Estimates, from a fitted model

Columns: ML-estimated band gap [eV]; ML-estimated formation energy [eV/at.]; ML-estimated bulk modulus B [GPa]; ML-estimated low-frequency dielectric constant
Te4Mg2Cr (I4/mmm) is 0.52 -0.68 34.9 15.5
Ho0.7Dy0.3IS is 3.05 -2.04 25.9 9.7
Y2SrCa3Sb2O12 is 4.29 -3.05 145 16.4
K2RbAl3Se6 (C2/c) is 3.35 -1.36 20.1 7.9
Ca0.2Mn7Pb0.8O12 is 1.19 -1.98 176 20.3
Cu2CCl2O2 is 3.59 -0.88 21.7 5.3
YKTe2 (R-3m) is 2.46 -1.61 29.7 11.2
Ba3O9Y4 is 5.21 -3.56 109 25.1